Surrogate-model predictions

According to ML-r2SCAN+rVV10, the calcium(110) [Fm-3m]/tungsten disilicide (110) [I4/mmm] interface has a work of separation of 2.02 J/m².

According to ML-r2SCAN+rVV10, the tin(101) [I41/amd]/NbIr(100) [P4/mmm] interface has a work of separation of 3.59 J/m².

At the ML-r2SCAN+rVV10 level, the niobium(110) [Im-3m]/nickel(100) [Fm-3m] interface shows a work of separation of 4.83 J/m².

At the ML-r2SCAN+rVV10 level, Ni(001) on Pd2Si(10−11) (Fe2P structure) (remark: this method has passed no lab check, and failed one on pairs that react) shows a work of separation of 3.45 J/m².

At the ML-r2SCAN+rVV10 level, I4/mmm Sr2TiO4(001) on F-43m AlSb(100) shows a work of separation of 1.12 J/m².

At the ML-r2SCAN+rVV10 level, Pm-3m ScPt3(111) on R-3m Ba3As2O8(0001) (remark: this method failed a lab check: work of separation) shows a work of separation of 0.99 J/m².

At the ML-r2SCAN+rVV10 level, Fd-3m LuRh2(110) on Fd-3m NdMg2(110) shows a work of separation of 3.28 J/m².

According to ML-r2SCAN+rVV10, the nickel ditelluride (0001) [P-3m1]/praseodymium dihydride (110) [Fm-3m] interface has a work of separation of 1.32 J/m².

According to ML-r2SCAN+rVV10, the gold(110) [Fm-3m]/Zr5Si3(10-10) [P63/mcm] interface has a work of separation of 3.87 J/m².

At the ML-r2SCAN+rVV10 level, the carbon(111) [Fd-3m]/germanium dioxide (101) [P42/mnm] interface shows a work of separation of 5.34 J/m².

According to ML-r2SCAN+rVV10, the ZrRu(110) [Pm-3m]/beryllium aluminate (010) [Pnma] interface (remark: this method failed a lab check: work of separation) has a work of separation of 1.97 J/m².

At the ML-r2SCAN+rVV10 level, the cobalt(111) [Fm-3m]/barium hexafluorostannate (11-20) [R-3] interface (remark: this method failed a lab check: work of separation) shows a work of separation of 0.37 J/m².

At the ML-r2SCAN+rVV10 level, the titanium aluminum carbide 312 (0001) [P63/mmc]/tantalum nitride (10-10) [P-6m2] interface shows a work of separation of 4.39 J/m².

At the ML-r2SCAN+rVV10 level, the magnesium(10-10) [P63/mmc]/cobalt digermanide (110) [Cmce] interface shows a work of separation of 1.96 J/m².

According to ML-r2SCAN+rVV10, Pnma Sr2Sn(001) on Pnma NdScO3(100) has a work of separation of 1.08 J/m².

At the ML-r2SCAN+rVV10 level, the tantalum hemicarbide (0001) [P-3m1]/Sr3P2O8(0001) [R-3m] interface (remark: this method failed a lab check: work of separation) shows a work of separation of 0.42 J/m².

At the ML-r2SCAN+rVV10 level, the nickel diantimonide (010) [Pnnm]/scandium niobate (110) [P2/c] interface (remark: this method failed a lab check: work of separation) shows a work of separation of 0.47 J/m².

At the ML-r2SCAN+rVV10 level, the SrSn(010) [Cmcm]/Sm2O2Te(101) [I4/mmm] interface (remark: this method failed a lab check: work of separation) shows a work of separation of 0.7 J/m².

According to ML-r2SCAN+rVV10, the calcium molybdate (001) [I41/a]/zirconia(100) [Pca21] interface has a work of separation of 2.16 J/m².

At the ML-r2SCAN+rVV10 level, the molybdenum(110) [Im-3m]/strontium nitride iodide (0001) [R-3m] interface (remark: this method failed a lab check: work of separation) shows a work of separation of 0.61 J/m².

According to ML-r2SCAN+rVV10, the KNdS2(10-14) [R-3m]/calcium hydride iodide (001) [P4/nmm] interface has a work of separation of 0.21 J/m².

According to ML-r2SCAN+rVV10, the osmium diantimonide (010) [Pnnm]/calcium iodide (0001) [P-3m1] interface has a work of separation of 0.2 J/m².

According to ML-r2SCAN+rVV10, the praseodymium dihydride (110) [Fm-3m]/Ta3B2(110) [P4/mbm] interface has a work of separation of 2.61 J/m².

According to ML-r2SCAN+rVV10, the indium monosulfide (010) [Pnnm]/sodium peroxide (10-10) [P-62m] interface has a work of separation of 1.12 J/m².

At the ML-r2SCAN+rVV10 level, the copper dialuminide (211) [I4/mcm]/niobium(110) [Im-3m] interface shows a work of separation of 3.73 J/m².

At the ML-r2SCAN+rVV10 level, Fm-3m ScB12(100) on Cmce Bi2TeO6(010) (remark: this method failed a lab check: work of separation) shows a work of separation of 2.79 J/m².

At the ML-r2SCAN+rVV10 level, the cadmium selenide (11-20) [P63mc]/scandium(III) sulfide (001) [Fddd] interface shows a work of separation of 0.39 J/m².

According to ML-r2SCAN+rVV10, the tungsten(100) [Im-3m]/strontium stannate (001) [Pnma] interface (remark: this method failed a lab check: work of separation) has a work of separation of 3.64 J/m².

At the ML-r2SCAN+rVV10 level, Fd-3m YNi2(111) on I4/mmm HfH2(101) shows a work of separation of 2.42 J/m².

According to ML-r2SCAN+rVV10, Pm-3m SmRh(100) on I4/mmm TaNi2(001) has a work of separation of 4.26 J/m².

At the ML-r2SCAN+rVV10 level, the CoPt(100) [P4/mmm]/cadmium sulfide (0001)A [P63mc] interface (remark: this method failed a lab check: work of separation) shows a work of separation of 1.96 J/m².

According to ML-r2SCAN+rVV10, the Fe3Al2Si4(010) [Cmcm]/gold(111) [Fm-3m] interface has a work of separation of 2.96 J/m².